Predictions of a model fitted to DFT (not calculations)

Formula; Functional; Remark; Predicted Tauc gap [eV]
non-crystalline silicon magnesium zirconium oxynitride (Si0.56Mg0.37Zr0.07O1.511N0.08); ML-r²SCAN with HSE06's shift; "a learned potential made the glass; this method failed a lab check"; 5.53
non-crystalline Si0.58Zr0.25Al0.12P0.05O1.97; ML-r²SCAN with HSE06's shift; "a learned potential made the glass; this method failed a lab check"; 5.87
non-crystalline hafnium aluminum oxynitride (Hf0.87Al0.13O0.262N1.116); ML-r²SCAN with HSE06's shift; "a learned potential made the glass; this method failed a lab check"; 2.91
amorphous Hf84Nb16 oxynitride with 50% N; ML-r²SCAN with HSE06's shift; "a learned potential made the glass; this method failed a lab check"; 3.00